At the ML-HSE06 level, cobalt(II) hexafluoroantimonate (CoSb2F12) in P-1 shows an αel of 13.1 Å³ per formula unit.

At the ML-r2SCAN level, BaZr6Be3Si2O20 in P4/m shows an αel of 44.3 Å³ per formula unit.

According to ML-HSE06, KCr2Fe3Te2H8O18 in P2_12_12_1 has an αel of 37.5 Å³ per formula unit.

At the ML-HSE06 level, SeO(P2O7) in C2/m shows an αel of 13.6 Å³ per formula unit.